# Predictions of a model fitted to DFT for materials that may not exist (not first-principles results)

1. P63/mmc WB2(0001) on P21212 As2SO6(001): ML-r2SCAN+rVV10 with HSE06 band edges (remark: this method failed a lab check) electron barrier 3.11 eV
2. CdGa2S4 bilayer: ML-r2SCAN+rVV10 (remark: this method failed a lab check) work of separation 0.307 J/m²
3. tetragonal Hf3TiTeSe8 [#111]: ML-r2SCAN+rVV10 shear modulus 21.1 GPa
4. hexagonal K3Ca3ScInBr12 [#185]: ML-r2SCAN+U+rVV10 hole mass 7.6 m_e